| Compound | Symmetry | System | Functional | Result |
|---|---|---|---|---|
| Ca8Sc2Te5S4 | R-3m | (21-31) surface | ML-r²SCAN+rVV10 | surface formation energy 0.68 J/m^2 |
| Ba8ZrSc7In8 | No. 59 | - | ML-r2SCAN | B0 29.4 GPa |